Q: What does ML-r2SCAN meta-GGA give for Nb3Rh4Zn [P4/mmm]?
A: The predicted VBM–CBM gap is 0.00 eV.

Task: estimate the ML-r2SCAN meta-GGA result for Li2Be2AlCu3Au [F-43m].
Answer: predicted VBM–CBM gap 0.00 eV

Task: estimate the ML-r2SCAN+U result for Ga2Fe3Mo4SBr2O24 [P4/mmm].
Answer: predicted VBM–CBM gap 1.96 eV

Task: estimate the ML-r2SCAN meta-GGA result for Y4Ni3C5 [C2/m].
Answer: predicted VBM–CBM gap 0.00 eV